Estimates for ideal, clean interfaces

Crystal  Theory  Remark  Result
Fm-3m TiC(100) on P-421m AgYTe2(001)  ML-r²SCAN+rVV10  this method failed a lab check: work of separation  ideal work of separation (W$_{sep}$) 0.64 J/m²
NaCl-type LiI(110)/tetragonal Na$_2$HgO$_2$(110) interface  ML-r²SCAN+rVV10  -  ideal work of separation (W$_{sep}$) 0.42 J/m²
Pb(001)/LiF(001)  ML-r²SCAN+rVV10  this method failed a lab check: a work of adhesion's change between two substrates  separation work 0.23 J/m²
I4/mcm Zr2Ni(101) on I4/mmm Ba4Sb2O(001)  ML-r²SCAN+rVV10  this method failed a lab check: work of separation  ideal work of separation (W$_{sep}$) 1.36 J/m²
L12 NbRh$_3$(100)/hexagonal BN(0001) interface  ML-r²SCAN+rVV10  this method failed a lab check: work of separation  ideal work of separation (W$_{sep}$) 0.84 J/m²
Pm-3m TiTc(111) on P-3m1 BaMg2Bi2(0001)  ML-r²SCAN+rVV10  this method failed a lab check: work of separation  ideal work of separation (W$_{sep}$) 2.38 J/m²
cubic TiC(100)/trigonal CaO$_2$H$_2$(0001) interface  ML-r²SCAN+rVV10  this method failed a lab check: work of separation  ideal work of separation (W$_{sep}$) 0.58 J/m²
P4/nmm TaMoN(001) on Pm-3m YZn(100)  ML-r²SCAN+rVV10  -  ideal work of separation (W$_{sep}$) 2.72 J/m²
B1 ThSe(100)/cubic YbHg(100) interface  ML-r²SCAN+rVV10  -  ideal work of separation (W$_{sep}$) 1.2 J/m²
rhombohedral Sr$_2$NBr(10$\bar{1}$4)/monoclinic As$_2$Se$_3$(010) interface  ML-r²SCAN+rVV10  -  ideal work of separation (W$_{sep}$) 0.54 J/m²
cubic Sc$_3$InN(110)/tetragonal Sn(100) interface  ML-r²SCAN+rVV10  -  ideal work of separation (W$_{sep}$) 1.94 J/m²
cubic Fe(110)/Co2Si-type Ni$_2$Ge(100) interface  ML-r²SCAN+rVV10  -  ideal work of separation (W$_{sep}$) 3.7 J/m²
I4/mcm W2B(211) on P-4m2 AlInP2(001) [zincblende (100)]  ML-r²SCAN+rVV10  this method failed a lab check: work of separation  ideal work of separation (W$_{sep}$) 2.34 J/m²
trirutile-type Bi$_2$MgO$_6$(100)/tetragonal AuI(001) interface  ML-r²SCAN+rVV10  -  ideal work of separation (W$_{sep}$) 0.3 J/m²
hexagonal Ti(0001)/tetragonal BaSe$_3$(100) interface  ML-r²SCAN+rVV10  this method failed a lab check: work of separation  ideal work of separation (W$_{sep}$) 3.94 J/m²
orthorhombic ZrSi(001)/monoclinic YTaO$_4$(010) interface  ML-r²SCAN+rVV10  this method failed a lab check: work of separation  ideal work of separation (W$_{sep}$) 1.38 J/m²